Surrogate-model predictions

tetragonal Cr5B3(001) on top of monoclinic XeF4(10-2) by estimated r2SCAN+rVV10 (remark: this method failed a lab check: work of separation) → work of separation W_sep 5.99 J m⁻²
rhombohedral Pt2Te3(0001) on top of cubic LaMg(100) by estimated r2SCAN+rVV10 → work of separation W_sep 1.85 J m⁻²